Surrogate-model predictions

estimated r2SCAN+rVV10 gives a P63/mmc Pt2B(0001)/Fm-3m K2SiF6(111) junction (remark: this method failed a lab check: work of separation) a work per unit area to separate the interface into two free surfaces of 0.34 J/m^2.
estimated r2SCAN+rVV10 predicts that Fm-3m Ag(111) on C2/c YNbO4(010) (remark: this method failed a lab check: work of separation) has a work per unit area to separate the interface into two free surfaces of 0.51 J/m^2.
estimated r2SCAN+rVV10 predicts that a Fddd Sc2Te3(001)/P63/mmc SrIn2P2(0001) junction has a work per unit area to separate the interface into two free surfaces of 0.98 J/m^2.
estimated r2SCAN+rVV10 gives an I-4 Zr3Te(110)/Pm-3m YbIn(100) junction a work per unit area to separate the interface into two free surfaces of 2.99 J/m^2.
estimated r2SCAN+rVV10 predicts that Li(110) deposited on N-terminated antiperovskite-structured Ti3AlN(001) (remark: this method has passed no lab check, and failed one on pairs that react) has a reversible work per unit area to separate the interface into two free surfaces of 1.62 J/m^2.
estimated r2SCAN+rVV10 gives P4/mbm Nb3Si2(110) on I4/mcm W5Si3(101) a work per unit area to separate the interface into two free surfaces of 5.08 J/m^2.
estimated r2SCAN+rVV10 gives a Pnma Cr3C(011)/I41/a AgTcO4(001) junction (remark: this method failed a lab check: work of separation) a work per unit area to separate the interface into two free surfaces of 3.24 J/m^2.
estimated r2SCAN+rVV10 gives an I4/mmm Pt2Si(101)/Pm-3m NiAl(110) junction a work per unit area to separate the interface into two free surfaces of 2.8 J/m^2.
estimated r2SCAN+rVV10 gives Zr(0001) deposited on SiO2(100) (rutile type) (remark: this method failed a lab check: a work of adhesion's change between two substrates) a reversible work per unit area to separate the interface into two free surfaces of 1.51 J/m^2.
estimated r2SCAN+rVV10 predicts that Fm-3m Al(111) on P63/mmc GaSe(0001) (remark: this method failed a lab check: work of separation) has a work per unit area to separate the interface into two free surfaces of 0.29 J/m^2.
estimated r2SCAN+rVV10 gives a Fd-3m LaRh2(110)/P42/n Zr3Si(110) junction a work per unit area to separate the interface into two free surfaces of 4.34 J/m^2.
estimated r2SCAN+rVV10 predicts that a P2/c Lu2WO6(101)/Pnma YAlO3(001) junction has a work per unit area to separate the interface into two free surfaces of 2.36 J/m^2.